Estimates for ideal, clean interfaces

## Pnnm CuSe2(101) on P63/mmc Ti(0001)
surrogate r²SCAN+rVV10 results
work of separation: 4.2 J/m²